* glassy silicon barium boron oxide (Ba/(Si+Ba+B) = 0.17, B/(Si+Ba+B) = 0.08): ML-r²SCAN+rVV10 (remark: a learned potential made the glass) energy of formation -3.0 eV per atom
* glassy Se-Te-Ge-As (31 at.% Te, 20 at.% Ge and 13 at.% As, balance Se): ML-r²SCAN+rVV10 (remark: a learned potential made the glass) energy of formation 0.0 eV per atom
* glassy yttrium niobium oxide (Y$_{0.97}$Nb$_{0.03}$O$_{1.53}$): ML-r²SCAN+rVV10 (remark: a learned potential made the glass) energy of formation -3.8 eV per atom
* glassy niobium tungsten lanthanum oxide (W/(Nb+W+La) = 0.29, La/(Nb+W+La) = 0.13): ML-r²SCAN+rVV10 (remark: a learned potential made the glass) energy of formation -2.7 eV per atom
* glassy IGZO (In:Zn:Ga = 50:38:12): ML-r²SCAN+rVV10 (remark: a learned potential made the glass) energy of formation -1.7 eV per atom
* melt-quenched amorphous Fe-P-B (8 at.% P and 7 at.% B, balance Fe): ML-r²SCAN (remark: a learned potential made the glass) energy of formation 0.0 eV per atom
* glassy tantalum silicon aluminum oxide (Si/(Ta+Si+Al) = 0.37, Al/(Ta+Si+Al) = 0.13): ML-r²SCAN+rVV10 (remark: a learned potential made the glass) energy of formation -3.0 eV per atom
* amorphous Al50La35B15 oxide: ML-r²SCAN+rVV10 (remark: a learned potential made the glass) energy of formation -3.4 eV per atom
* glassy Te-As-S (35 at.% As and 26 at.% S, balance Te): ML-r²SCAN+rVV10 (remark: a learned potential made the glass) energy of formation 0.0 eV per atom
* melt-quenched amorphous Fe-Co-Zr (20 at.% Co and 14 at.% Zr, balance Fe): ML-r²SCAN (remark: a learned potential made the glass) energy of formation 0.0 eV per atom
* amorphous C59H20Ga12O9 at 2.124 g/cm³: ML-r²SCAN+rVV10 (remark: a learned potential made the glass) energy of formation -0.1 eV per atom
* glassy lanthanum titanium silicon oxide (Ti/(La+Ti+Si) = 0.36, Si/(La+Ti+Si) = 0.22): ML-r²SCAN+rVV10 (remark: a learned potential made the glass) energy of formation -3.5 eV per atom